Estimated by a model fitted to DFT

Pd3Te2(010) (Cmcm) deposited on ZrS(001) (P4/nmm)
functional: ML-r2SCAN+rVV10
work of separation W_sep: 0.92 J m-2

Pa-3 MgTe2(100) on P212121 Ag2SiO3(001)
functional: ML-r2SCAN+rVV10
work of separation W_sep: 1.25 J m-2

Pd2B(101) (Pnnm) deposited on Ti(10-11) (P6_3/mmc)
functional: ML-r2SCAN+rVV10
work of separation W_sep: 4.42 J m-2

I4/mmm SrGa4(112) on I4/mmm Sr2TiO4(001)
functional: ML-r2SCAN+rVV10
remark: this method failed a lab check: work of separation
work of separation W_sep: 0.72 J m-2

Pm-3m LaSn3(110) on Fm-3m K2PtCl6(110)
functional: ML-r2SCAN+rVV10
remark: this method failed a lab check: work of separation
work of separation W_sep: 1.33 J m-2

Pt2Ge3(100) (Pnma) deposited on MgAl2C2(10-11) (P-3m1)
functional: ML-r2SCAN+rVV10
remark: this method failed a lab check: work of separation
work of separation W_sep: 2.14 J m-2

Pb(001) on Sr-ended SrMoO3(001) (cubic perovskite structure)
functional: ML-r2SCAN+rVV10
remark: this method has passed no lab check, and failed one on pairs that react
work of separation W_sep: 0.7 J m-2

Ru7B3(0001) (P6_3mc) deposited on YOF(0001) (R-3m)
functional: ML-r2SCAN+rVV10
remark: this method failed a lab check: work of separation
work of separation W_sep: 1.01 J m-2

YB2(11-20) (P6/mmm) deposited on AlInP2(112) (P-4m2) [zincblende (110)]
functional: ML-r2SCAN+rVV10
remark: this method failed a lab check: work of separation
work of separation W_sep: 2.28 J m-2

Pmc21 InGaN2(100) [wurtzite (11-20)] on Fd-3m Co3O4(100)
functional: ML-r2SCAN+rVV10
work of separation W_sep: 2.91 J m-2

Pb(100) (Fm-3m) deposited on Ni3Ge(111) (Pm-3m)
functional: ML-r2SCAN+rVV10
work of separation W_sep: 1.95 J m-2

P63/mmc TiSe(10-10) on Im-3m Fe(110)
functional: ML-r2SCAN+rVV10
work of separation W_sep: 2.88 J m-2

In(101) (I4/mmm) deposited on LaPb3(100) (Pm-3m)
functional: ML-r2SCAN+rVV10
work of separation W_sep: 1.31 J m-2

Re(0001) (P6_3/mmc) deposited on V3Sn(110) (Pm-3n)
functional: ML-r2SCAN+rVV10
work of separation W_sep: 5.61 J m-2

ErMg(110) (Pm-3m) deposited on TiAlN2(001) (P4/mmm) [rock salt (100)]
functional: ML-r2SCAN+rVV10
work of separation W_sep: 2.25 J m-2

Y2C(0001) (R-3m) deposited on ThNi2(10-10) (P6/mmm)
functional: ML-r2SCAN+rVV10
work of separation W_sep: 3.16 J m-2

YH2(111) (Fm-3m) deposited on Y4C5(010) (Pbam)
functional: ML-r2SCAN+rVV10
work of separation W_sep: 2.52 J m-2

BaBiO3(111) (C2/m) deposited on NbRuSb(110) (F-43m)
functional: ML-r2SCAN+rVV10
work of separation W_sep: 3.17 J m-2

Sr(10-11) (P6_3/mmc) deposited on ZrTe(10-10) (P-6m2)
functional: ML-r2SCAN+rVV10
work of separation W_sep: 1.32 J m-2

Mo5Si3(101) (I4/mcm) deposited on YbHg(110) (Pm-3m)
functional: ML-r2SCAN+rVV10
work of separation W_sep: 2.69 J m-2

Ta2Ni(110) (I4/mcm) deposited on Cr5B3(101) (I4/mcm)
functional: ML-r2SCAN+rVV10
work of separation W_sep: 5.81 J m-2

CuAl2(211) (I4/mcm) deposited on KYS2(10-14) (R-3m)
functional: ML-r2SCAN+rVV10
remark: this method failed a lab check: work of separation
work of separation W_sep: 0.87 J m-2

Ti(10-11) (P6_3/mmc) deposited on TiN(100) (Fm-3m)
functional: ML-r2SCAN+rVV10
work of separation W_sep: 3.47 J m-2

Zr(10-10) (P6_3/mmc) deposited on LaSn3(100) (Pm-3m)
functional: ML-r2SCAN+rVV10
work of separation W_sep: 2.86 J m-2

LaTe(100) (Fm-3m) deposited on NbRuSb(110) (F-43m)
functional: ML-r2SCAN+rVV10
remark: this method failed a lab check: work of separation
work of separation W_sep: 1.55 J m-2

CaMg2As2(0001) (P-3m1) deposited on GeO2(10-10) (P3_121)
functional: ML-r2SCAN+rVV10
work of separation W_sep: 2.16 J m-2

Pt(001) deposited on Ca-terminated CaSnO3(010) (orthorhombic perovskite type)
functional: ML-r2SCAN+rVV10
remark: this method failed a lab check: a work of adhesion's change between two substrates
work of separation W_sep: 1.57 J m-2

P-3m1 Sc2C(01-11) on Pnma PtGe(001)
functional: ML-r2SCAN+rVV10
work of separation W_sep: 2.9 J m-2

La2O3(0001) (P-3m1) deposited on YNbO4(010) (C2/c)
functional: ML-r2SCAN+rVV10
work of separation W_sep: 1.43 J m-2

Ag2F(01-11) (P-3m1) deposited on HfH2(101) (I4/mmm)
functional: ML-r2SCAN+rVV10
work of separation W_sep: 2.25 J m-2

Fm-3m Ag(100) on Cmcm InVO4(010)
functional: ML-r2SCAN+rVV10
remark: this method failed a lab check: work of separation
work of separation W_sep: 0.89 J m-2

Al2O3(0001) (R-3c) deposited on InSb(111)B (F-43m)
functional: ML-r2SCAN+rVV10
work of separation W_sep: 1.16 J m-2